A fitted model's guesses for possibly hypothetical materials.

monoclinic Cs2SrCdI6 (P2_1/c, No. 14) / ML-r2SCAN+rVV10 / hole effective mass 2.44 m_e